Learned estimates of DFT results

Sc4O (Pmmm) by ML-r²SCAN → plasma frequency 2.14 eV
La3Sb5O12 (I-43m) by ML-r²SCAN → hole mass 7.3 m_e
Li6SmAl2 (Pnnm) by ML-r²SCAN → formation energy -0.13 eV/atom
Mg6SiSn2 (P212121), temperature: 300 by ML-r2SCAN+rVV10 → mean lattice thermal conductivity with one isotope of each element at 300 K by the Boltzmann equation in r2SCAN 2.06 W/(m K)